Estimates, from a fitted model

ML-estimated energy gap [eV]:
Eu4Sb2S (I4/mmm) = 0.87
CsYb2AsSe7 = 1.22
Bi<sub>1.9</sub>In<sub>0.1</sub>Te<sub>3</sub> = 0.24
Ni<sub>5</sub>Cs<sub>8</sub>O<sub>10</sub> = 1.55
GaGeTe<sub>4</sub>Ag = 0.85
SrGeH6O6 = 5.55
MnBaH<sub>9</sub> = 2.61
Zn<sub>3</sub>Rb<sub>2</sub>Se<sub>4</sub> = 3.04
MgKDyTe<sub>3</sub> = 2.11
Ag<sub>2</sub>Cd<sub>0.98</sub>Hg<sub>0.02</sub>GeS<sub>4</sub> = 2.23
Li<sub>2</sub>CuS<sub>2</sub>O<sub>8</sub> = 3.39
Rb<sub>2</sub>Sb<sub>2</sub>PdSe<sub>6</sub> = 1.23
BaPdBr4 = 2.09
Sm<sub>1.99</sub>Gd<sub>0.01</sub>O<sub>3</sub> = 4.96
Na2In2SiSe6 = 2.64
Zn<sub>2</sub>Ce<sub>3</sub>Na<sub>2</sub>P<sub>5</sub> = 0.80
MnISbO<sub>2</sub> = 2.56
ScGaHgS2O2 = 2.71
CoBaSb<sub>4</sub>O<sub>12</sub> = 2.38
La3LuTe6 = 0.49
FeAgO<sub>0.5</sub>Se<sub>1.5</sub> = 0.52
Ga<sub>3</sub>NbH<sub>9</sub>N<sub>3</sub>Cl<sub>14</sub> = 3.51
CuZrO3 = 2.67
Mg<sub>2.92</sub>Zn<sub>0.08</sub>Sb<sub>2</sub> (P-3m1, No. 164) = 0.84